Predictions of a model fitted to DFT for possibly hypothetical materials (not simulated directly).

We ran ML-r²SCAN on dilute-limit Rh incorporation in bcc wolfram and found that its impurity solution energy relative to its pure element is 0.97 eV.

When the (310) surface of Ga6GeAs4Te5 (space group Imm2) (from the bulk band edges) is calculated with ML-HSE, the ionisation energy is 5.16 eV.